CaNbO(PO4) (P-1), (100) surface, from the bulk band edges; ML-hybrid DFT (HSE06); ionization energy 4.63 eV
Sr3(BO3)P (P63/mmc), (10-13) surface, from the bulk band edges; ML-hybrid DFT (HSE06); ionization energy 3.28 eV
CuK₂Sb (Cmcm, #63), (112) surface plane, from the bulk band edges; ML-hybrid DFT (HSE06); ionization energy 3.21 eV
Al₂SrGeO₆ (C2/c, #15), (100) surface plane, from the bulk band edges; ML-hybrid DFT (HSE06); ionization energy 7.45 eV